Estimates for ideal, clean interfaces

Fm-3m Ca(100) on P-6m2 LiPd(10-11) by ML-predicted r²SCAN+rVV10 -> W$_{sep}$ 1.63 J/m²
Pd$_2$B(010) (Pnnm)/W(110) (Im$\bar{3}$m) by ML-predicted r²SCAN+rVV10 -> W$_{sep}$ 4.45 J/m²
B$_6$P(10$\bar{1}$1) (R$\bar{3}$m)/LaInO$_3$(001) (Pnma) by ML-predicted r²SCAN+rVV10 -> W$_{sep}$ 2.62 J/m²
Zr(0001)/MgB$_2$(10$\bar{1}$1) by ML-predicted r²SCAN+rVV10 (remark: this method has passed no lab check, and failed one on pairs that react) -> W$_{sep}$ 3.93 J/m²